Neural-network predictions for known or invented materials (not first-principles results)

Sc2Zn2Cu5As3O16 in P21/c was studied in ML-HSE, where its optical dielectric constant equals 3.96.
tetragonal Hf2Pt2AlSb in I-42d was studied in ML-r²SCAN, where its shear modulus equals 72 GPa.
Within ML-r²SCAN, a neutral O monovacancy in rhombohedral Sc2O3 in R-3c (oxygen chemical potential at its upper limit) is found to have a defect formation energy of 7.13 eV.
orthorhombic YCo3Si2 in Imma was studied in ML-r²SCAN, where its shear modulus equals 118 GPa.
Al(001) on ZnTiO3(0001) (ilmenite structure) was studied in ML-r2SCAN+rVV10 (remark: this method failed a lab check), where its work of interfacial separation per unit area equals 1.22 J/m².
Within ML-HSE06+SOC, Si0.21875Ge0.75Sn0.03125/In0.125Ga0.875P on Ge(110) (remark: this method failed a lab check) is found to have an Ec(In0.125Ga0.875P) - Ec(Si0.21875Ge0.75Sn0.03125) of 0.23 eV.
orthorhombic Y3NS2 in Immm was studied in ML-r²SCAN, where its electron-phonon resistivity at 300 K equals 26.6 μΩ cm.
Within ML-HSE, D03 Cu3Sb is found to have a predicted band gap of 0.00 eV.
a-Ca0.7Ta0.3O1.45/4H-SiC was studied in ML-r2SCAN with hybrid band edges (remark: a learned potential made the glass; this method failed a lab check), where its conduction band offset (CBO, barrier for electrons) equals -0.06 eV.
cubic Ta3Al2V3Cu8Ir3W3 in F-43m was studied in ML-r²SCAN, where its predicted band gap equals 0.00 eV.
Within ML-r²SCAN, monoclinic CaCu2B2 in C2/c is found to have a shear modulus of 48.3 GPa.
Within ML-HSE06+SOC, the Zn0.0625Mg0.9375S0.4375Se0.5625/Ge1−xSnx (x = 0.125) interface on a (001) Si0.5Ge0.5 substrate (remark: this method failed a lab check) is found to have an Ev(Zn0.0625Mg0.9375S0.4375Se0.5625) - Ev(Ge0.875Sn0.125) of -2.46 eV.
Within ML-r2SCANh, cubic Na7NbO6 in P213 is found to have a predicted band gap of 3.89 eV.
orthorhombic Sr2As2O7 in Imma was studied in ML-r²SCAN, where its optical dielectric constant equals 3.85.
Within ML-HSE, the (100) surface of Ca5Ga2Sb6 in Pbam (from the bulk band edges) is found to have an ionisation energy of 2.96 eV.
triclinic O9H7BN10 in P-1 was studied in ML-HSE, where its predicted band gap equals 3.84 eV.